# Output of a DFT surrogate (not first-principles results)

Compound & Symmetry & System & Method & Remark & Result \\
\hline
Na$_{2}$MgO$_{2}$ & Cm, No. 8 & - & ML-r2SCAN meta-GGA & - & E$_{f}$ -1.96 eV per atom \\
In4GeBi2Te7 & P-1 & - & ML-r2SCAN meta-GGA & - & average electron effective mass 0.273 m_0 \\
Cs2S5 & P212121 & - & ML-HSE06 hybrid DFT & - & ion-clamped dielectric constant 3.62 \\
Ru$_{2}$W$_{3}$O$_{10}$(TeO$_{3}$)$_{2}$ & C2/c, No. 15 & (1 1 -1) facet & ML-r2SCAN meta-GGA & - & VBM depth below vacuum 5.56 eV \\
ω-Hf & - & Pd at infinite dilution & ML-r2SCAN meta-GGA & - & solution energy relative to the elemental solute -0.34 eV \\
double-layer HfTe$_{2}$ & - & - & ML-r2SCAN+rVV10 & this method failed a lab check & interfacial work of separation 0.310 J m⁻² \\
KFeS$_{2}$ & Immm, No. 71 & (0 1 0) facet, from the bulk band edges & ML-r2SCAN+rVV10 & - & VBM depth below vacuum 5.22 eV \\
K$_{2}$Ti$_{3}$MnAg$_{6}$O$_{12}$ & P6$_{3}$/m, No. 176 & - & ML-r2SCAN meta-GGA & - & estimated energy band gap 1.41 eV \\
amorphous Si79Sc12Al9 oxide & - & - & ML-r2SCAN meta-GGA & a learned potential made the glass & energy of formation -3.01 eV per atom \\
Y$_{2}$Mn$_{4}$Ga$_{3}$C$_{3}$ & C2, No. 5 & - & ML-r2SCAN meta-GGA & - & estimated energy band gap 0.00 eV \\
amorphous Zr47Au34Si19 oxide & - & - & ML-r2SCAN+rVV10 & a learned potential made the glass & formation energy E$_{f}$ -2.82 eV per atom \\
Tl$_{3}$Mn/amorphous zirconia stack & - & - & ML-r2SCAN meta-GGA & a learned potential made the glass; this method failed a lab check & Φ$_{m}$,eff 3.94 eV \\
Y$_{6}$Ir$_{5}$Cu & Immm, No. 71 & Cu interstitial migration, path: the easiest & ML-r2SCAN on a learned potential's paths & - & migration energy barrier 0.38 eV \\
Ta$_{6}$Ga$_{3}$As$_{4}$Ir$_{8}$RhW$_{2}$ & I-42d, No. 122 & - & ML-G0W0 with spin-orbit coupling & - & estimated energy band gap 0.84 eV \\
ThCr2Si2-type NdCo2P2 & - & - & ML-r2SCAN meta-GGA & - & shear modulus of elasticity 82 GPa \\
SrFeSeO$_{6}$ & P312, No. 149 & - & ML-r2SCAN+U & - & hole effective mass m$_{p}$* 4.9 m_0 \\
amorphous silicon calcium yttrium oxynitride (Ca/(Si+Ca+Y) = 0.11, Y/(Si+Ca+Y) = 0.05, N/(N+O) = 0.48) & - & - & ML-r2SCAN+rVV10 & a learned potential made the glass & density ρ 2.91 g/cc \\
CaFe$_{2}$Sn & Fm-3m, No. 225 & - & ML-r2SCAN meta-GGA & - & estimated energy band gap 0.00 eV \\
P$_{4}$ON$_{6}$ & Pnnm, No. 58 & C-for-O substitution & ML-r2SCAN with HSE06 band edges & further charges may be stable & (0/-) level relative to the valence band maximum 2.92 eV \\
Mg5TeO4 & I4/mmm & carriers: electrons & ML-HSE06 with spin-orbit coupling where it matters, over all directions & - & average electron effective mass 0.30 m_0 \\
crystalline W$_{3}$HfC$_{4}$/amorphous alumina stack & - & - & ML-r2SCAN meta-GGA & a learned potential made the glass & unrelaxed W$_{sep}$ 1.38 J m⁻² \\
a-Si–C (95 at.% Si and 5 at.% C, 2.257 g/cm3) & - & - & ML-r2SCAN meta-GGA & a learned potential made the glass & static dielectric constant 16.6 \\
amorphous W4Nb86Se10 & - & - & ML-r2SCAN with HSE06's shift & a learned potential made the glass; this method failed a lab check & estimated Tauc gap 2.80 eV \\
TiCuBe$_{7}$ & R-3m, No. 166 & neutral Ti-site vacancy, Ti-rich & ML-r2SCAN+rVV10 & - & formation enthalpy 3.88 eV \\
F-43m BeSe(110) on Pmn21 Ag3PSe4(010) & - & - & ML-r2SCAN+rVV10 with HSE06 band edges & - & hole barrier from BeSe into Ag$_{3}$PSe$_{4}$ -0.46 eV \\
Na$_{2}$Ca(O$_{2}$)$_{2}$ & P-1, No. 2 & - & ML-r2SCAN+rVV10 & - & estimated energy band gap 3.05 eV \\
interface of Hg$_{0.0625}$Zn$_{0.9375}$S$_{0.1875}$Te$_{0.8125}$ with ZnS$_{1-x}$Se$_{x}$ (x = 0.8125) on a (001) GaAs substrate & - & - & ML-HSE06 + SOC & this method failed a lab check & hole barrier from Hg$_{0.0625}$Zn$_{0.9375}$S$_{0.1875}$Te$_{0.8125}$ into ZnS$_{0.1875}$Se$_{0.8125}$ 1.18 eV \\
amorphous In59Sn18Al12Ga11 oxide & - & - & ML-r2SCAN+rVV10 & a learned potential made the glass & elastic modulus (E) 116 GPa \\
Bi$_{2}$TeS$_{2}$ & R3m, No. 160 & (11-20) facet & ML-r2SCAN+rVV10 & - & VBM depth below vacuum 5.25 eV \\
Si0.78125Ge0.21875/In0.125Ga0.875As0.625P0.375 on Si0.5Ge0.5(001) & - & - & ML-HSE06 + SOC & this method failed a lab check & hole barrier from Si$_{0.78125}$Ge$_{0.21875}$ into In$_{0.125}$Ga$_{0.875}$As$_{0.625}$P$_{0.375}$ -0.02 eV \\
Nb$_{3}$SnC$_{2}$ & P6$_{3}$/mmc, No. 194 & Sn interstitial migration, path: the easiest & ML-r2SCAN on a learned potential's paths & - & migration energy barrier 0.25 eV \\
Zn$_{2}$SiO$_{4}$ phase IV & - & H interstitial & an ML model of the study of a defect (r2SCAN, against HSE06's band edges) & further charges may be stable & defect formation energy (DFE) with E$_{F}$ at the center of the band gap, under defect-favoring growth conditions 0.34 eV \\